Formula & Space group & Case & Theory & Cutoff frequency for 50% of the phonon heat transport [cm-1] \\
\hline
Ba3Al2N4 & Pnna & at 300 K & ML-DFT-r2SCAN & 94 \\
Cu2InSbSe4 & R3, #146 & at 300 K & ML-DFT-r2SCAN & 22.9 \\
PtPbO3 & P21/m & at 300 K & ML-r²SCAN+rVV10 & 54.2 \\
calcium terbium rhodium selenide (Ca3TbRhSe6) & R-3c, #167 & at 300 K & ML-DFT-r2SCAN & 43.6 \\
Gd3C2O7 & C2/m, #12 & at 300 K & ML-DFT-r2SCAN & 52.5 \\
potassium sodium molybdenum oxide (KNaMo2O7) & P-42c, #112 & at 300 K & ML-DFT-r2SCAN & 50.4 \\
double perovskite Sr2GdTaO6 & - & at 300 K & ML-DFT-r2SCAN & 54.6 \\
Ag2HgSiSe2S2 & C2, #5 & at 300 K & ML-DFT-r2SCAN & 23.9 \\